These calculated values have been blurred a little, so none is exact

| Compound | Symmetry | Case | Theory | Remark | Result |
|---|---|---|---|---|---|
| diamond cubic Si | Fd-3m | Ge on Si's site next to Pt on Si's site | approximate DFT-HSE06 | - | E$_{bind}$ (neutral defects, positive if bound) -0.21 eV |
| monoclinic HfO2 | P21/c | Ba on Hf's site next to interstitial Cu | approximate DFT-HSE06 | - | E$_{bind}$ ((Ba$_\text{Hf}$-Cu$_\text{i}$)$^{+1}$ formed from Ba$_\text{Hf}^{-1}$ + Cu$_\text{i}^{+2}$, positive if bound) 0.6 eV |
| wurtzite AlN | - | complex of a missing aluminum atom and a carbon dopant on a nitrogen site | approximate DFT-HSE06 | C_N–v_Al(+5) can rearrange into a lower defect; C_N–v_Al(+5) may not be converged; C_N–v_Al can rearrange into a lower defect; C_N(+4) may not be converged; v_Al can rearrange into a lower defect | E$_{bind}$ ((C$_\text{N}$-v$_\text{Al}$)$^{+5}$ formed from C$_\text{N}^{+4}$ + v$_\text{Al}^{+1}$, positive if bound) 6.86 eV |
| α-Al$_2$O$_3$ | - | complex of an yttrium dopant on an aluminum site and a carbon dopant on an oxygen site | approximate DFT-HSE06 | C_O–Y_Al(-2) has rearranged away from the named sites | E$_{bind}$ (Fermi energy at the conduction band edge, positive if bound) 0.46 eV |
| bixbyite Y$_2$O$_3$ | - | molybdenum diffusing interstitially, charge state +2, unpaired electrons: 2 | approximate DFT-HSE06 | If the spin changes on the way, to 4 unpaired electrons, the barrier in r2SCAN could be as low as 2.21 eV; If the spin changes on the way, to 4 unpaired electrons, the barrier in HSE06 could be as low as 2.28 eV | barrier to long-range migration in three dimensions 2.88 eV |
| β-Ga$_2$O$_3$ | C2/m | complex of a titanium dopant on a gallium site and a tin dopant on a gallium site | approximate DFT-HSE06 | - | E$_{bind}$ (neutral defects, positive if bound) 0.35 eV |
| 4H-SiC | - | complex of a carbon self-interstitial and a gallium dopant on a silicon site | approximate DFT-HSE06 | - | E$_{bind}$ (neutral defects, positive if bound) 2.41 eV |
| rutile GeO$_2$ | - | arsenic diffusing interstitially, charge state +3 | approximate DFT-r2SCAN | - | [0 1 0] migration barrier 1.89 eV |